1. Ni6Ga2O9 [P-31m], (2-1-12) surface, from the bulk band edges: ML-r2SCAN IP 5.49 eV
2. C2H7N7 [Pnma]: ML-r2SCAN+rVV10 effective mass (holes) 7.9 m_0
3. Hg3ZnSe4 [Pmn21], interstitial H: an ML model of the study of a defect (r2SCAN, against HSE06's band edges) (remark: further charges may be stable) formation energy of the defect with the Fermi level at mid-gap, under growth conditions that favour it 0.76 eV
4. C2H6O6S2Zn [Cc]: ML-r2SCAN+rVV10 bulk modulus B0 22.6 GPa